Task: estimate the ML-r2SCAN+U+rVV10 result for Bi2MnInO6 (space group P1).
Answer: shear modulus 45.8 GPa

Q: What does ML-r2SCAN+U give for CsTiO2 (space group I-42d)?
A: The shear modulus is 20.6 GPa.

Task: estimate the ML-r2SCAN meta-GGA result for Pd8Si2Bi (space group C2/m).
Answer: shear modulus 35.7 GPa

Task: estimate the ML-r2SCAN meta-GGA result for NdTlO3 (space group P21/m).
Answer: shear modulus 37.4 GPa

Q: What does ML-r2SCAN meta-GGA give for Hf2NiGe3 (space group Fmmm)?
A: The shear modulus is 64 GPa.

Task: estimate the ML-r2SCAN meta-GGA result for BaPtAgSn2 (space group P4/nmm).
Answer: shear modulus 26.7 GPa

Q: What does ML-r2SCAN+U give for ZrWO4 (space group R-3m)?
A: The shear modulus is 127 GPa.

Q: What does ML-r2SCAN meta-GGA give for MnMoTeO6 (space group P1)?
A: The shear modulus is 31.9 GPa.

Task: estimate the ML-r2SCAN+U result for MgTi2VO6 (space group R3).
Answer: shear modulus 89 GPa

Task: estimate the ML-r2SCAN meta-GGA result for TiOs3Al2 (space group P-3m1).
Answer: shear modulus 137 GPa

Task: estimate the ML-r2SCAN meta-GGA result for Cr3Au2B4 (space group P-3m1).
Answer: shear modulus 89 GPa

Q: What does ML-r2SCAN meta-GGA give for Bi3O4Br (space group Pnna)?
A: The shear modulus is 18.7 GPa.